cubic SnHgLa$_2$ [#225] by ML-r2SCAN -> elastic shear modulus 20.7 GPa
tetragonal SnGaV$_2$ [#140] by ML-r2SCAN -> elastic shear modulus 68 GPa
monoclinic HgCsSe [#12] by ML-r2SCAN -> elastic shear modulus 6.3 GPa
triclinic RhSb$_{16}$Si$_{16}$Te$_{47}$ [#1] by ML-r2SCAN+rVV10 -> elastic shear modulus 14.0 GPa
Zn2CuHg [P4/nmm] by ML-r2SCAN -> elastic shear modulus 17.6 GPa
triclinic WRe$_{17}$Ti$_6$O$_{36}$ [#1] by ML-r2SCAN+U -> elastic shear modulus 66 GPa
tetragonal Cu$_3$Cr$_5$Te$_5$S$_8$ [#129] by ML-r2SCAN -> elastic shear modulus 23.7 GPa
tetragonal CoNb$_8$Ge$_7$ [#140] by ML-r2SCAN -> elastic shear modulus 99 GPa
tetragonal Ga$_2$ZnSe$_2$S$_2$ [#111] by ML-r2SCAN+rVV10 -> elastic shear modulus 31.5 GPa
monoclinic Bi$_2$ScSr$_7$Te$_4$ [#12] by ML-LDA -> elastic shear modulus 18.2 GPa
tetragonal Er$_8$C$_4$BrN$_{12}$Cl$_3$ [#123] by ML-r2SCAN+rVV10 -> elastic shear modulus 38.3 GPa
tetragonal In$_2$Pt$_9$Sn [#123] by ML-r2SCAN -> elastic shear modulus 69 GPa
GeGaSbTe [R3m] by ML-PBEsol -> elastic shear modulus 18.2 GPa
Ba3CaY8Cu4O20 [Pm] by ML-r2SCAN+U -> elastic shear modulus 66 GPa
monoclinic PdAg$_2$P$_2$O$_7$ [#15] by ML-r2SCAN -> elastic shear modulus 16.0 GPa
orthorhombic Ru$_5$Ag$_8$Co$_5$Mn$_8$Ti$_6$ [#38] by ML-r2SCAN -> elastic shear modulus 58 GPa
tetragonal Ti$_4$SBi$_2$ [#140] by ML-r2SCAN -> elastic shear modulus 48.9 GPa
orthorhombic MgTb$_2$Se$_4$ [#36] by ML-r2SCAN -> elastic shear modulus 31.3 GPa
CuZn13 [C2/m] by ML-r2SCAN -> elastic shear modulus 43.0 GPa
Sc2CoGe3 [Cm] by ML-PBEsol -> elastic shear modulus 43.1 GPa
orthorhombic BaCr$_4$Si$_4$Ag$_3$Au$_2$ [#71] by ML-r2SCAN -> elastic shear modulus 45.5 GPa
rhombohedral ZnPt$_3$Ca$_2$ [#166] by ML-r2SCAN -> elastic shear modulus 53 GPa
cubic Ti$_{15}$CrC$_{16}$ [#229] by ML-r2SCAN -> elastic shear modulus 198 GPa
tetragonal AlZn$_2$SiPSe$_4$ [#82] by ML-r2SCAN+D4 -> elastic shear modulus 32.0 GPa
tetragonal Sn$_2$ZnNi$_9$ [#123] by ML-r2SCAN -> elastic shear modulus 83 GPa
monoclinic Cr$_{16}$SiC$_4$ [#12] by ML-r2SCAN -> elastic shear modulus 134 GPa
orthorhombic PdAs [#62] by ML-PBEsol -> elastic shear modulus 34.6 GPa
Ga6AsP5 [P31m] by ML-r2SCAN+rVV10 -> elastic shear modulus 56 GPa
tetragonal TiPtRh$_2$ [#134] by ML-r2SCAN -> elastic shear modulus 144 GPa
UCo [I213] by ML-r2SCAN -> elastic shear modulus 62 GPa
orthorhombic Ga$_3$TlO$_6$ [#33] by ML-r2SCAN -> elastic shear modulus 54 GPa
hexagonal Mg$_7$H$_{12}$Cl$_2$ [#174] by ML-r2SCAN -> elastic shear modulus 32.2 GPa